At the ML-r2SCAN+rVV10 level, amorphous Ti63Ge31Pd6 oxide (remark: a learned potential made the glass) shows a dens. of 4.07 g/cc.
At the ML-r2SCAN+rVV10 level, Cu and S on each other's sites in CuAlS2 (space group C222) (charge: 0) shows an antisite pair formation energy (nearby sites) of 4.13 eV.
At the ML model of a dielectric-dependent hybrid with spin–orbit coupling level, the KNbO3/Ba0.5Pb0.5Zr0.75Ti0.25O3 heterojunction, pseudomorphic on AgTaO3(001) (remark: this method failed a lab check) shows a valence band discontinuity ΔEv (positive if higher in KNbO3) of -0.80 eV.
At the ML-HSE level, C16H17AlIPS (space group P-1) shows an estimated band gap Eg of 3.82 eV.